Rough figures, taken from calculations and perturbed at random

crystal  symmetry  case  functional  remark  result
hexagonal BN  -  B monovacancy and Mg at a site normally held by B on neighbouring sites  approximate HSE06  Mg_B–v_B(0) can rearrange into a lower defect; Mg_B–v_B(0) has rearranged away from the named sites; Mg_B–v_B can rearrange into a lower defect; v_B can rearrange into a lower defect  binding energy (positive if they attract) (Mg_B(0) + v_B(0) → Mg_B–v_B(0)) 3.74 eV
bixbyite In2O3  -  C-on-O substitution with Al at a site normally held by In as its nearest neighbour  approximate HSE06  the host may rearrange around C_O(+4)  fixed-charge binding energy (q = +4) 0.84 eV
4H-SiC  P63mc  Ge_Si-V_C complex  approximate HSE06  -  pair binding energy (Ge_Si(0) + v_C(-1) → Ge_Si–v_C(-1)) 0.74 eV
Hf0.5Zr0.5O2 in hafnia's polar orthorhombic form, with Hf and Zr in alternate (001) planes  -  complex of a F_O substitution and substitutional silicon on the hafnium sublattice  approximate HSE06  -  binding energy of the pair in charge state +1 0.77 eV